Approximate values from a learned model for real and hypothetical materials:

AgTa$_{3}$ on a-Al$_{2}$O$_{3}$
functional: ML-r²SCAN
remark: a learned potential made the glass; this method failed a lab check
gate electrode EWF: 3.9 eV

Ti$_{15}$V$_{2}$CuO$_{32}$ [P2$_{1}$/m, no. 11]
functional: ML-r²SCAN
formation energy: -3.2 eV atom⁻¹

Pc Ag2ZnSiS4(010) on I4/mmm Bi2O2Se(103)
functional: ML-r²SCAN+rVV10 with HSE06 band edges
band offset VBM(Ag$_{2}$ZnSiS$_{4}$) − VBM(Bi$_{2}$O$_{2}$Se): -0.1 eV

SiNaAlON glass (34.2 at.% Si, 3.7 at.% Na, 3.3 at.% Al, 25.9 at.% O and 32.9 at.% N)
functional: ML-r²SCAN
remark: a learned potential made the glass
static relative permittivity: 7.2

Sc2Al3Ga5Au30 [C2221]
functional: ML-r²SCAN
bulk modulus K: 134 GPa

Ba$_{0.5}$Ca$_{0.5}$Sn$_{0.5}$Ti$_{0.5}$O$_{3}$/Ba$_{0.5}$Sr$_{0.5}$Hf$_{0.25}$Ti$_{0.75}$O$_{3}$ interface on a (001) PbZr$_{0.5}$Ti$_{0.5}$O$_{3}$ substrate
functional: an ML model of a dielectric-dependent hybrid + SOC
remark: this method failed a lab check
band offset CBM(Ba$_{0.5}$Sr$_{0.5}$Hf$_{0.25}$Ti$_{0.75}$O$_{3}$) − CBM(Ba$_{0.5}$Ca$_{0.5}$Sn$_{0.5}$Ti$_{0.5}$O$_{3}$): -1.0 eV

Ga$_{7}$BSe$_{20}$ [Cm, no. 8], $\mathrm{H_{i}}$ defect
functional: ML-HSE
remark: further charges may be stable
(+/0) defect level above the top of the valence band: 0.8 eV

NaTa0.75Sb0.25O3/KTaO3 on BaHf0.25Ti0.75O3(001)
functional: an ML model of a dielectric-dependent hybrid + SOC
remark: this method failed a lab check
band offset CBM(KTaO$_{3}$) − CBM(NaTa$_{0.75}$Sb$_{0.25}$O$_{3}$): -0.3 eV

MgMnN$_{2}$ [P6$_{3}$/mmc, no. 194], $\mathrm{Ge_{Mg}}$ defect
functional: ML-r²SCAN with HSE06 band edges
remark: further charges may be stable
(+/0) defect level above the top of the valence band: 1.4 eV

Y$_{2}$CoIn$_{8}$ [Pm$\bar{3}$n, no. 223]
functional: ML-r²SCAN
rigidity modulus: 34 GPa

tantalum strontium oxide glass (Ta$_{0.51}$Sr$_{0.49}$O$_{1.765}$)
functional: ML-r²SCAN+rVV10
remark: a learned potential made the glass
mass per unit volume: 6.4 g/cm³

Sb-Se-Te glass (33 at.% Se and 28 at.% Te, balance Sb)
functional: ML-r²SCAN+rVV10
remark: a learned potential made the glass
energy of formation ΔE$_{f}$: -0.1 eV atom⁻¹

RaLi$_{2}$CaAl$_{2}$H$_{12}$ [P4/nmm, no. 129], (001) surface
functional: ML-r²SCAN
E$_{vac}$ − E$_{VBM}$: 4.0 eV

TaVB2 [Amm2], (011) surface
functional: ML-r²SCAN
workfunction: 4.2 eV

monolayer MoTe$_{2}$ on a Rh (100) electrode
functional: ML-r²SCAN+rVV10
W$_{ad}$ (unrelaxed): 1.8 J/m2

Sr$_{4}$SnO$_{6}$ [R$\bar{3}$c, no. 167]
functional: ML-r²SCAN and HSE06
total (electronic + ionic) dielectric constant: 15

BaScTe$_{2}$F [P4/mmm, no. 123], $\mathrm{V_{Ba}}$[0] defect, Ba-rich
functional: ML-r²SCAN
formation energy: 5.7 eV

Mo3Si on O-terminated diamond(111)
functional: ML-r²SCAN
interface energy per unit area: -3.5 J/m2

RaLa$_{2}$PtO$_{5}$ [P4/mbm, no. 127]
functional: ML-r²SCAN
formation energy: -2.9 eV atom⁻¹

Se-Hf-Te-Sb glass (41 at.% Hf, 11 at.% Te and 5 at.% Sb, balance Se)
functional: ML-r²SCAN+rVV10
remark: a learned potential made the glass
tensile modulus: 58 GPa

CuNiGeF6 [P42nm]
functional: ML-HSE
estimated band gap E$_{g}$: 1.8 eV

In$_{2}$O$_{3}$ (01$\bar{1}$2) (corundum structure) with a Fe (110) overlayer
functional: ML-r²SCAN+rVV10
remark: this method failed a lab check
ideal work of separation (W$_{sep}$): 2.5 J/m2

Sc2NiSi2 [C2/m]
functional: ML-r²SCAN
bulk modulus K: 123 GPa

AgGa$_{2}$AsS$_{2}$ [I$\bar{4}$m2, no. 119], (116) surface, from the bulk band edges
functional: ML-r²SCAN+rVV10
E$_{vac}$ − E$_{VBM}$: 5.4 eV